lithium tellurate (Li₂TeO₄) [P2₁/c, #14]; ML-HSE06 hybrid DFT; estimated energy gap: 4.10 eV
Zr₈Zn₁₂Fe₃Sn [R3̄m, #166]; ML-r2SCAN meta-GGA; bulk modulus B: 115 GPa
hexagonal Al₅C₃N(0001)/tetragonal hafnium oxide (100) interface; ML-r2SCAN+rVV10 (remark: this method failed a lab check); separation work: 1.45 J/m^2
cubic lanthanum hexaboride (111)/cubic antiperovskite Ca₃PN(100), coincidence cell 4; ML-r2SCAN+rVV10 with HSE06 band edges (remark: this method failed a lab check); Ec − EF at the interface: 1.09 eV